Estimated by a model fitted to DFT

A Sn$_{Hf}$-Ni$_{i}$ pair in m-hafnium(IV) oxide was studied in ML-predicted HSE, where its E$_b$ for E$_F$ = E$_v$ + E$_g$/2 (positive = bound) equals 0.2 eV.
Within ML-estimated HSE, Ge on Si's site next to interstitial H in 4H-SiC (P63mc) is found to have an E$_b$ for neutral defects (positive = bound) of 0.01 eV.